ML estimates for real and hypothetical materials.

[ML-r2SCAN meta-GGA] TiAl₄NiPd₂ (Pc): Im ε_inter at ħω = 5 eV = 9